A fitted model's guesses for possibly hypothetical materials.

ML-r2SCAN+U+rVV10 shifted to the HSE06 gap run on K2InTiCl6 (space group P-1) finished: predicted onset energy in excess of the band gap E_g = 0.184 eV
ML-r2SCAN+rVV10 shifted to the HSE06 gap run on IrO₈Se₂ (space group C2/m) finished: predicted onset energy in excess of the band gap E_g = 0.103 eV
ML-r2SCAN shifted to the HSE06 gap run on Cs₄O₁₈SiTe₂ (space group Pmm2) finished: predicted onset energy in excess of the band gap E_g = 0.397 eV
ML-r2SCAN shifted to the HSE06 gap run on ClEuMoO₄ (space group P-1) finished: predicted onset energy in excess of the band gap E_g = 0.079 eV